Machine-learning estimates for known or invented materials (not first-principles results)

compound  theory  remark  electron barrier height [eV]
Fm-3m DyH2(111) on F-43m BP(111)B  ML-r2SCAN+rVV10 with HSE06 band edges  this method failed a lab check; 4f levels left out  1.0
Bi<sub>4</sub>Se<sub>3</sub> (0001) [R-3m]/Ge<sub>2</sub>Sb<sub>2</sub>Te<sub>5</sub> (0001) [P-3m1] Schottky contact  ML-r2SCAN+rVV10 with HSE06 band edges  this method failed a lab check  0.1
IrO<sub>2</sub> (100) [P4<sub>2</sub>/mnm]/InGaZnO<sub>4</sub> (11-20) [R3m] Schottky contact  ML-r2SCAN+rVV10 with HSE06 band edges  this method failed a lab check  0.7
TaTe<sub>2</sub> (20-1) [C2/m]/LaAsTe (101) [Pnma] Schottky contact  ML-r2SCAN+rVV10 with HSE06 band edges  this method failed a lab check  0.4